Machine-learning estimates, not calculations

ML-estimated DFT-HSE06 gives the C-Ta pair (C_O–Ta_Ti) in antiferrodistortive O3SrTi (remark: shallow levels aren't counted) a (5+/7+) level relative to the valence band maximum of 1.86 eV.
ML-predicted DFT-HSE06 predicts that the C-Ti pair (C_Si–Ti_Si) in 4H-CSi has a pairing energy (positive if bound) for Fermi energy at the conduction band edge of 0.26 eV.